Ta3N5(110) (pseudobrookite structure)–Sb(0001) interface
functional: ML-r²SCAN+rVV10
remark: this method failed a lab check
min(W_sep, 2γ_metal): 0.47 J/m2

TiSi2(001) (C49 structure)–K(110) interface
functional: ML-r²SCAN+rVV10
remark: this method failed a lab check
min(W_sep, 2γ_metal): 0.26 J/m2